# Surrogate-model predictions for materials that may not exist (not calculations)

In₀.₆₂₅Ga₀.₃₇₅As₀.₃₁₂₅Sb₀.₆₈₇₅/AlₓGa₁₋ₓSb (x = 0.125) heterojunction grown on InP₀.₅₆₂₅Sb₀.₄₃₇₅(001) by ML-HSE06 + SOC (remark: this method failed a lab check) -> conduction band step from the first layer to the second layer 0.52 eV
GaP/GaAs₁₋ₓPₓ (x = 0.75) heterojunction grown on GaAs(110) by ML-HSE06 + SOC (remark: this method failed a lab check) -> conduction band step from the first layer to the second layer 0.05 eV
InAs0.875Sb0.125/Al0.625Ga0.375As0.6875Sb0.3125 on GaSb(001) by ML-HSE06 + SOC (remark: this method failed a lab check) -> conduction band step from the first layer to the second layer 0.94 eV
InAs₁₋ₓPₓ (x = 0.8125)/In₀.₅Al₀.₅As₀.₅P₀.₅ heterojunction grown on GaAs(001) by ML-HSE06 + SOC (remark: this method failed a lab check) -> conduction band step from the first layer to the second layer 0.52 eV